Estimated by a model fitted to DFT

ML-predicted r2SCAN+rVV10 gives Pnnm Pd2B(110) on C2/c BiO2(111) (remark: this method failed a lab check: work of separation) a work of separation of 1.9 J m-2.
ML-predicted r2SCAN+rVV10 predicts that Pnma IrSi(011)/R-3m B13C2(01-12) has a work of separation of 3.6 J m-2.
ML-predicted r2SCAN+rVV10 predicts that the W2B(101)/Cu(001) interface (remark: this method has passed no lab check, and failed one on pairs that react) has a work of separation of 4 J m-2.
ML-predicted r2SCAN+rVV10 predicts that the Sr-terminated SrMoO3(001)/Mo(110) interface (remark: this method has passed no lab check, and failed one on pairs that react) has a work of separation of 1.3 J m-2.